Output of a DFT surrogate for materials that may not exist (not simulated directly):

When cubic Al6Rb3Si7As4 [F-43m, no. 216] is calculated with ML-r2SCAN+rVV10, the shear modulus is 36.1 GPa.